formula	symmetry	case	theory	remark	(+/0) CTL above the VBM [eV]
RbTaS₃	Pnma	point defect Sb_{S}	ML-HSE06	further charges may be stable	1.1
Sr₂In₂O₅	Ima2	point defect Sn_{In}	ML-r2SCAN with HSE06 band edges	further charges may be stable	2.3
SrMg2Sb2	P-3m1	Sb vacancy	ML-HSE06	further charges may be stable	1.4
CsTiSbO₄	P2₁/m	point defect Hᵢ	ML-DD-RSH-CAM	further charges may be stable	3.7
Si	Fd3̄m	point defect Hᵢ	ML-HSE06	further charges may be stable	0.8
YV(BO₃)₂	R3̄	point defect Va_{V}	ML-DD-RSH-CAM	further charges may be stable	1.9
KSmMo₂O₈	I4̄	point defect N_{O}	ML-HSE06	further charges may be stable; 4f levels left out	2.0
HfO₂	P3₁21	point defect N_{O}	ML-HSE06	further charges may be stable	1.8
AgInSe₂	I4̄2d	point defect F_{Se}	ML-HSE06	further charges may be stable	0.9
Ra₂LuBiO₆	Fm3̄m	point defect Oᵢ	ML-r2SCAN with HSE06 band edges	further charges may be stable	0.9
Mg₃SeS₂	Immm	point defect Cl_{S}	ML-HSE06	further charges may be stable	3.2
Si₆P₄Se₃O₃	Cmce	point defect O_{P}	ML-HSE06	further charges may be stable	1.3
CuInZrSe₄	Imma	point defect Co_{Zr}	ML-r2SCAN with HSE06 band edges	further charges may be stable	0.1
ordered Ba₁.₅Ca₀.₅Si	Ibam	point defect Tm_{Ba}	ML-HSE06	further charges may be stable; 4f levels left out	0.3
HfScAlNiO₆	R3̄m	point defect v_{Al}	ML-HSE06	further charges may be stable	0.9
Ag2ZnIn2S5	Cm	Sn on In's site	ML-HSE06	further charges may be stable	1.2
SrMg2Bi2	P-3m1	Te on Bi's site	ML-r2SCAN+rVV10 with HSE06 band edges	further charges may be stable	1.1
ScTaO4	Pnc2	Mn on Ta's site	ML-DD-RSH-CAM	further charges may be stable	0.7
Ca2ZnN2	I4/mmm	Ca on Zn's site	ML-DD-RSH-CAM	further charges may be stable	0.6
NaCuAl₂S₄	Pc	point defect S_{Cu}	ML-DD-RSH-CAM	further charges may be stable	1.2
ScAlCO	P6₃mc	point defect Ge_{Al}	ML-r2SCAN with HSE06 band edges	further charges may be stable	2.2
Cu₂CdGeSe₂S₂	C2	point defect In_{Cd}	ML-HSE06	further charges may be stable	1.2
Fe₃Ga₂Si₃	P1̄	point defect Feᵢ	ML-r2SCAN with HSE06 band edges	further charges may be stable	0.4
ordered Sc₀.₅Al₀.₅N	Pmc2₁	point defect Zr_{Sc}	ML-r2SCAN with HSE06 band edges	further charges may be stable	3.7
NaEr₂Hf₂Zr₂AgO₁₂	P2₁/c	point defect F_{O}	ML-HSE06	further charges may be stable; 4f levels left out	4.0
Pu(NO₂)₃	R3m	point defect Oᵢ	ML-r2SCAN with HSE06 band edges	further charges may be stable	0.8
SiO₃	Pbcn	point defect Hᵢ	ML-HSE06	further charges may be stable	2.7
BaGeO₃	C2/c	point defect Mg_{Ge}	ML-r2SCAN with HSE06 band edges	further charges may be stable	1.2
CaScCF	R3̄m	point defect v_{C}	ML-HSE06	further charges may be stable	1.6
NaBaHgSb	P4/nmm	interstitial Sb	ML-r2SCAN with HSE06 band edges	further charges may be stable	0.5
triclinic CaGe₂O₅	-	point defect Ba_{Ca}	ML-r2SCAN with HSE06 band edges	further charges may be stable	0.8
ordered Mg₀.₇₅Zn₀.₂₅O	P4̄3m	point defect Al_{Zn}	ML-r2SCAN with HSE06 band edges	further charges may be stable	4.3